Machine-learned estimates follow: all values approximate what the named method would give, and none is a calculation or measurement. Some random noise has been added.

Property: solute segregation energy (energy with the dopant at its preferred interface site less that with it in the semiconductor); system: the Rh/Ge(110) interface with the Sn_Ge substitutional defect (remark: an idealized interface); surrogate r2SCAN value: -0.6 eV.
Based on surrogate r2SCAN, the best-site segregation energy for a single Mn interstitial at the interface of Ge(110) with an overlayer of W (remark: an idealized interface) is estimated at -3.3 eV.
The surrogate r2SCAN result for the segregation energy (best interface site versus semiconductor bulk, negative values favour pile-up) of one Ag atom in an interstitial position at the boundary between Si(001) and a film of TaAl3 (remark: an idealized interface) is -1.0 eV.
This section concerns Ag at an interstitial site placed at the amorphous La2O3-on-Si(001) interface (remark: an idealized interface; a learned potential made the glass), whose interface segregation energy (referenced to the dopant inside the semiconductor, negative if the best interface site attracts it) in surrogate r2SCAN is about -1.1 eV.
Surrogate r2SCAN predicts the segregation energy (best interface site versus semiconductor bulk, negative values favour pile-up) for In occupying one Si site at the interface of amorphous Sn0.6Zn0.4O1.6 on Si(001) (remark: an idealized interface; a learned potential made the glass) to be -0.5 eV.
Based on surrogate r2SCAN, the segregation energy per atom (most stable interface position minus a position inside the semiconductor) for Pt at an interstitial site in the interfacial region of La/Si(110) (remark: an idealized interface) is estimated at -3.4 eV.
The entry for C49-TiSi2 on Ge(110) with one Co atom in an interstitial position at the interface (remark: an idealized interface) records the surrogate r2SCAN segregation energy (minimum dopant energy over interface sites minus its energy within the semiconductor) as about -2.69 eV.
The surrogate r2SCAN value of the segregation energy for a single Zn atom replacing Si at the Si(111) face beneath a layer of TaNi2 (relaxed from COD 1522278) (remark: an idealized interface) is -1.7 eV.
If you need the segregation energy (minimum dopant energy over interface sites minus its energy within the semiconductor) for the amorphous Dy0.9Si0.1O1.55/SiGe(001) heterointerface hosting an extra Pt atom between lattice sites (remark: an idealized interface; a learned potential made the glass), surrogate r2SCAN gives -0.6 eV.
Evaluating the minimum segregation energy (interface minus semiconductor interior, at the most favourable site) for substitutional P on the Ge site at the plane of contact between amorphous Tm0.9Zn0.1O1.45 and Ge(001) (remark: an idealized interface; a learned potential made the glass) with surrogate r2SCAN gives -2.7 eV.
Using surrogate r2SCAN, we find that the segregation energy (minimum dopant energy over interface sites minus its energy within the semiconductor) for the B-on-Ge substitution where CaSi meets Ge(001) (remark: an idealized interface) is about -0.27 eV.
[surrogate r2SCAN] The best-site segregation energy (interface minus semiconductor interior) for one Fe atom in an interstitial position at the junction of Sb and Si(110) (remark: an idealized interface) is -0.2 eV.
If you need the segregation energy (negative when the best interface site is more stable than a site inside the semiconductor) for a single Co interstitial at an interface site in the amorphous AlO1.29N0.14/Si(001) stack (remark: an idealized interface; a learned potential made the glass), surrogate r2SCAN gives -0.3 eV.
What does surrogate r2SCAN give for the segregation energy (energy change on moving the dopant from inside the semiconductor to its most stable interface site) of the amorphous Si0.9Ge0.1O2/Si(001) interface with an extra W atom between lattice sites (remark: an idealized interface; a learned potential made the glass)? 0.1 eV.
We report the surrogate r2SCAN energy of segregation (dopant at the optimal interface site minus dopant in the semiconductor) for the La/Si(111) heterointerface hosting Ag at an interstitial site (remark: an idealized interface) as -3.1 eV.
With the surrogate r2SCAN functional, the segregation energy for a single C atom replacing Ge sitting between the ZrGe film and the Ge(111) surface (remark: an idealized interface) works out to about -1.3 eV.
In the surrogate r2SCAN description of Se on the Si sublattice at the boundary between Si(111) and a film of LaSe (remark: an idealized interface), the interfacial segregation energy (energy at the preferred interface site, taking the semiconductor interior as zero) is about -3.2 eV.
The surrogate r2SCAN data give the segregation energy per atom (most stable interface position minus a position inside the semiconductor) for interstitial S at the junction of ScNiSi and Si(001) (remark: an idealized interface) as -3.99 eV.
